Estimated by a model fitted to DFT

Formula  Functional  Separation work [J m-2]
cubic YSe(100)/monoclinic Pt3Si(11-1)  ML-estimated r²SCAN+rVV10  2.6